A fitted model's guesses for known or invented materials (not first-principles results)

At the ML-r2SCAN+rVV10 with HSE06 band edges level, tantalum dioxide (110) deposited on Sr₃Sn₂O₇(100) (remark: this method failed a lab check) shows a ΦBn of 0.23 eV.
According to ML-r2SCAN+rVV10 with HSE06 band edges, Ir₂Si(100) deposited on MgSe₂(100) (remark: this method failed a lab check) has a ΦBn of 1.81 eV.
According to ML-r2SCAN+rVV10 with HSE06 band edges, magnesium(0001) deposited on CaAgAs(101̄0) (remark: this method failed a lab check) has a ΦBn of -0.01 eV.
At the ML-r2SCAN+rVV10 with HSE06 band edges level, cobalt disilicide (110) deposited on copper aluminum ditelluride (001) (remark: this method failed a lab check) shows a ΦBn of 1.72 eV.
At the ML-r2SCAN+rVV10 with HSE06 band edges level, platinum(100) deposited on indium phosphate (112), fit 2 (remark: this method failed a lab check) shows a ΦBn of 1.70 eV.
At the ML-r2SCAN+rVV10 with HSE06 band edges level, lanthanum tristannide (100) deposited on yttrium oxyfluoride (0001) (remark: this method failed a lab check) shows a ΦBn of 1.73 eV.
At the ML-r2SCAN+rVV10 with HSE06 band edges level, niobium phosphide (001) deposited on sodium fluoride (100) (remark: this method failed a lab check) shows a ΦBn of 1.63 eV.
According to ML-r2SCAN+rVV10 with HSE06 band edges, LaRh(001) deposited on magnesium stannide (111) (remark: this method failed a lab check) has a ΦBn of 0.03 eV.
At the ML-r2SCAN+rVV10 with HSE06 band edges level, R-3m Bi4Se3(0001) on I4/mmm CaO2(001) (remark: this method failed a lab check) shows a ΦBn of 3.01 eV.
According to ML-r2SCAN+rVV10 with HSE06 band edges, LaRh(010) deposited on lithium bromide (100) (remark: this method failed a lab check) has a ΦBn of 1.88 eV.
At the ML-r2SCAN+rVV10 with HSE06 band edges level, titanium digermanide (010) deposited on AlInN₂(010) [wurtzite (10-10)] (remark: this method failed a lab check) shows a ΦBn of 0.44 eV.
At the ML-r2SCAN+rVV10 with HSE06 band edges level, cobalt monosilicide (110) deposited on cesium auride (110) (remark: this method failed a lab check) shows a ΦBn of 0.07 eV.
At the ML-r2SCAN+rVV10 with HSE06 band edges level, P63/mmc Nd(0001) on Ia-3 La2O3(110) (remark: this method failed a lab check; 4f levels left out) shows a ΦBn of 0.73 eV.
According to ML-r2SCAN+rVV10 with HSE06 band edges, titanium disilicide (001) [Fddd] deposited on sodium bismuthate (0001) (remark: this method failed a lab check) has a ΦBn of -0.75 eV.
At the ML-r2SCAN+rVV10 with HSE06 band edges level, Hf₃AlN(001) deposited on yttrium orthoaluminate (001) (remark: this method failed a lab check) shows a ΦBn of 2.75 eV.
According to ML-r2SCAN+rVV10 with HSE06 band edges, Pm-3m HoHg(100) on F-43m CdSe(110) (remark: this method failed a lab check; 4f levels left out) has a ΦBn of -0.36 eV.